These calculated values have been blurred a little, so none is exact.

For the S-doped Mo Σ3(112) GB (substitution at the open site), approximate LDA (Quantum ESPRESSO, on a learned potential's structure, mesh ang: 32) gives the segregation energy per defect as -1.28 eV.
If you need the work of separation for YPd3(100) (Pm-3m) on top of dicesium trisulfide (110) (Cmc21) (remark: this method failed a lab check: work of separation), approximate r²SCAN+rVV10 gives 0.9 J/m².
With the approximate DFT-r2SCAN functional, the transition level above valence band (+2/+1) for oxygen on the carbon site paired with phosphorus on the silicon site (OC–PSi) in 4H-silicon carbide works out to 0.85 eV.
The approximate HSE06 + spin-orbit coupling prediction for the shift of the electron barrier of the Sb-on-Si substitution with 3 Ti, 2 Ge and 1 Si neighbours at the a-Ti0.62(Si,Ge)0.38-on-Si0.5Ge0.5 contact (layer 1, site 1, sample 3) is about 0.09 eV.
Question: For a film of arsenic triselenide (010) (P21/c) on germanium telluride (100) (Fm-3m), what is the conduction offset (film less substrate) in approximate r²SCAN+rVV10 with HSE06 band edges? Answer: about 0.2 eV.
Next is I41/amd LuVO4(100) on Fm-3m HfO2(111), where approximate r²SCAN+rVV10 with HSE06 band edges puts the valence offset (film less substrate) at -0.52 eV.
The approximate r²SCAN+rVV10 with HSE06 band edges prediction for the conduction offset (film less substrate) of a film of RbHoO2(0001) (R-3m) on barium calcium tungstate (101) (I4/m) (remark: 4f levels left out) is about 1.15 eV.
Applied to sodium on the calcium site paired with oxygen on the fluorine site (NaCa–OF) in fluorite calcium fluoride (remark: the host may rearrange around O_F(+2)), approximate DFT-HSE06 gives the binding energy (positive if they attract) (Na_Ca(0) + O_F(+2) → Na_Ca–O_F(+2)) as 1.27 eV.
For a system consisting of AlAs0.9375P0.0625/AlAs0.8125P0.1875 on GaAs(001), the approximate HSE06 + spin-orbit coupling hole barrier from the first layer into the second is 0.3 eV.
For barium hexafluorogermanate (11-20) (R-3m) on top of GST(0001) (P-3m1), the approximate r²SCAN+rVV10 work of separation is about 0.1 J/m².
The approximate r²SCAN+rVV10 with HSE06 band edges value of the valence offset (film less substrate) for a film of MgAl2C2(10-11) (P-3m1) on distrontium silicide (001) (Pnma) is about -0.5 eV.
